Machine-learning estimates, not calculations

Within ML-estimated r²SCAN+rVV10, Pnma MoO$_{3}$ (100) covered by Fd$\bar{3}$m C (100) is found to have a W$_{sep}$ of 2.1 J m-2.

Cmc2$_{1}$ K$_{2}$Se$_{3}$ (110) covered by I4/mcm Ta$_{2}$Si (101) was studied in ML-estimated r²SCAN+rVV10 (remark: this method failed a lab check: work of separation), where its W$_{sep}$ equals 2.3 J m-2.

P6$_{3}$/mmc Na$_{3}$P (0001) covered by Pm$\bar{3}$m Ni$_{3}$Si (111) was studied in ML-estimated r²SCAN+rVV10 (remark: this method failed a lab check: work of separation), where its W$_{sep}$ equals 0.9 J m-2.

Within ML-estimated r²SCAN+rVV10, Pnma BaH$_{2}$ (001) covered by P4$_{2}$/mnm TiO$_{2}$ (110) is found to have a W$_{sep}$ of 1 J m-2.

Within ML-estimated r²SCAN+rVV10, Fm$\bar{3}$m NbC (100) covered by I4/mmm TiH$_{2}$ (101) is found to have a W$_{sep}$ of 2 J m-2.

R$\bar{3}$c Al$_{2}$O$_{3}$ (11$\bar{2}$3) covered by Pnnm NiSb$_{2}$ (010) was studied in ML-estimated r²SCAN+rVV10 (remark: this method failed a lab check: work of separation), where its W$_{sep}$ equals 0.8 J m-2.

Within ML-estimated r²SCAN+rVV10, Cmc2$_{1}$ Ge$_{2}$ON$_{2}$ (100) covered by Fm$\bar{3}$m Pd (110) (remark: this method failed a lab check: work of separation) is found to have a W$_{sep}$ of 2.5 J m-2.

Within ML-estimated r²SCAN+rVV10, Fm$\bar{3}$m Cu (111) covered by P$\bar{3}$m1 Ni$_{2}$In$_{3}$ (10$\bar{1}$0) is found to have a W$_{sep}$ of 2.6 J m-2.

P6$_{3}$/mmc Zn (0001) covered by Cmcm CaAg (111) was studied in ML-estimated r²SCAN+rVV10, where its W$_{sep}$ equals 1.5 J m-2.

Pm$\bar{3}$m BaMoO$_{3}$ (100) covered by P6/mmm TiB$_{2}$ (10$\bar{1}$1) was studied in ML-estimated r²SCAN+rVV10, where its W$_{sep}$ equals 2.9 J m-2.

Within ML-estimated r²SCAN+rVV10, Pnma TiSi(210) on Fm-3m NbC(100) is found to have a W$_{sep}$ of 1.9 J m-2.

Within ML-estimated r²SCAN+rVV10, Fm-3m Co2MnSi(110) on F-43m SiC(110) (remark: this method failed a lab check: work of separation) is found to have a W$_{sep}$ of 3.2 J m-2.